A fitted model's guesses for real and hypothetical materials (not calculations).

ordered BeSe0.5S0.5 (P-42c); ML-r2SCAN (remark: without LO-TO splitting); top optical phonon 623 cm-1
RhTaTe (Pnma); ML-r2SCAN; estimated band gap 0.00 eV
MgCoO2 (Pmc21), (010) surface; ML-r2SCAN; ionization energy 4.25 eV
VB/GaAs(110) Schottky junction; ML-r2SCAN; interface energy 2.13 J/m²
Ti4NbAl (Pmma); ML-r2SCAN; energy of formation -0.13 eV/atom
interface of Bi0.5La0.5InO3 with Sr0.5Ba0.5HfO3 (substrate: LaInO3(001)); an ML model of a dielectric-dependent hybrid+SOC (remark: this method failed a lab check); electron barrier from the first layer into the second 1.01 eV
Fe(110)/CoSi(110); ML-r2SCAN+rVV10 (remark: this method failed a lab check); work of separation 3.97 J/m²
Mo3Si4 (I4/mmm); ML-r2SCAN; bulk modulus 232 GPa
Se6TlY3 (P2_1/m); ML-r2SCAN and r2SCAN+rVV10; static permittivity 20.9
rhombohedral Pd20Te7(10-11)/tetragonal Nb4O5(100) interface; ML-r2SCAN+rVV10 (remark: this method failed a lab check); work of separation 2.99 J/m²
GeNbRe (P-62m), interchange of one Re atom and one Nb atom, charge: 0; ML-r2SCAN; energy to exchange two nearby atoms 1.57 eV
non-crystalline Si0.56Al0.4Zn0.04O1.76; ML-r2SCAN+rVV10 (remark: a learned potential made the glass); Young's modulus 84 GPa